Within ML-r2SCAN, hexagonal Hf4SbAsGa2 [No. 187] is found to have a mean imaginary part of the interband dielectric function from 800 to 2500 nm of 29.8.
tetragonal PrRh4Mg4 [No. 86] was studied in ML-r2SCAN, where its mean imaginary part of the interband dielectric function from 800 to 2500 nm equals 36.2.
Within ML-r2SCAN, tetragonal TbFe3Co2Ni3Ir6 [No. 81] is found to have a mean imaginary part of the interband dielectric function from 800 to 2500 nm of 56.8.
PdBe [Pnma] was studied in ML-r2SCAN, where its mean imaginary part of the interband dielectric function from 800 to 2500 nm equals 26.4.
orthorhombic Ti2MoOs3 [No. 65] was studied in ML-r2SCAN, where its mean imaginary part of the interband dielectric function from 800 to 2500 nm equals 31.1.
Pt6ZrNb [Amm2] was studied in ML-r2SCAN, where its mean imaginary part of the interband dielectric function from 800 to 2500 nm equals 34.6.
Within ML-r2SCAN, hexagonal As5Al4 [No. 193] is found to have a mean imaginary part of the interband dielectric function from 800 to 2500 nm of 6.9.
Within ML-r²SCAN+rVV10, Ba2InGa3Sb3Pt [P4/mmm] is found to have a mean imaginary part of the interband dielectric function from 800 to 2500 nm of 28.2.
monoclinic La4NSe2S [No. 10] was studied in ML-r2SCAN, where its mean imaginary part of the interband dielectric function from 800 to 2500 nm equals 21.6.
Al3Co2Si2SnPt2 [P4/mmm] was studied in ML-r2SCAN, where its mean imaginary part of the interband dielectric function from 800 to 2500 nm equals 29.3.
Within ML-r2SCAN, TiScCuZn [F-43m] is found to have a mean imaginary part of the interband dielectric function from 800 to 2500 nm of 27.9.
Within ML-r2SCAN, CaPt2Zn5 [Immm] is found to have a mean imaginary part of the interband dielectric function from 800 to 2500 nm of 43.1.
hexagonal Ca2Ir7Al12 [No. 174] was studied in ML-r2SCAN, where its mean imaginary part of the interband dielectric function from 800 to 2500 nm equals 34.3.
Sr6P5 [C2/m] was studied in ML-r2SCAN, where its mean imaginary part of the interband dielectric function from 800 to 2500 nm equals 1.8.
Within ML-r2SCAN, monoclinic Mg8NiCu2 [No. 12] is found to have a mean imaginary part of the interband dielectric function from 800 to 2500 nm of 42.0.
monoclinic Ba3Sb2In4 [No. 12] was studied in ML-r2SCAN, where its mean imaginary part of the interband dielectric function from 800 to 2500 nm equals 13.5.
orthorhombic CuNi2Pt6Rh2 [No. 26] was studied in ML-r2SCAN, where its mean imaginary part of the interband dielectric function from 800 to 2500 nm equals 77.4.
triclinic Ca2Al12Zn6Ru7Au10 [No. 2] was studied in ML-r2SCAN, where its mean imaginary part of the interband dielectric function from 800 to 2500 nm equals 33.4.
orthorhombic La2GaGe3 [No. 25] was studied in ML-r2SCAN, where its mean imaginary part of the interband dielectric function from 800 to 2500 nm equals 40.7.
Within ML-r2SCAN, tetragonal TiPtCu [No. 107] is found to have a mean imaginary part of the interband dielectric function from 800 to 2500 nm of 14.7.
tetragonal La3ZnGa3CuSn2 [No. 107] was studied in ML-r2SCAN, where its mean imaginary part of the interband dielectric function from 800 to 2500 nm equals 36.6.
Sr8IrBa2 [C2/m] was studied in ML-r2SCAN, where its mean imaginary part of the interband dielectric function from 800 to 2500 nm equals 26.9.
Within ML-r²SCAN+rVV10, monoclinic Ba3AgRh3O3F13 [No. 5] is found to have a mean imaginary part of the interband dielectric function from 800 to 2500 nm of 1.1.
orthorhombic Mn2AlNi6Ag2Pt9 [No. 63] was studied in ML-r2SCAN, where its mean imaginary part of the interband dielectric function from 800 to 2500 nm equals 47.1.
orthorhombic La7Y49Nb7Mo [No. 17] was studied in ML-r2SCAN, where its mean imaginary part of the interband dielectric function from 800 to 2500 nm equals 40.4.
Within ML-r2SCAN, tetragonal Bi2MgPt2 [No. 127] is found to have a mean imaginary part of the interband dielectric function from 800 to 2500 nm of 40.2.
La12Ga3Ni7Au9 [F-43m] was studied in ML-r2SCAN, where its mean imaginary part of the interband dielectric function from 800 to 2500 nm equals 44.1.
rhombohedral Sr2PdGa [No. 160] was studied in ML-r²SCAN+rVV10, where its mean imaginary part of the interband dielectric function from 800 to 2500 nm equals 22.5.
Within ML-r2SCAN, Mg4Pd5Cu [P4/mmm] is found to have a mean imaginary part of the interband dielectric function from 800 to 2500 nm of 27.0.
Within ML-r2SCAN, trigonal Zr2BaCu3Al2 [No. 156] is found to have a mean imaginary part of the interband dielectric function from 800 to 2500 nm of 27.3.
Within ML-r2SCAN, orthorhombic Ru6SbCr5 [No. 65] is found to have a mean imaginary part of the interband dielectric function from 800 to 2500 nm of 48.5.
monoclinic Ti2NiP [No. 11] was studied in ML-r2SCAN, where its mean imaginary part of the interband dielectric function from 800 to 2500 nm equals 34.8.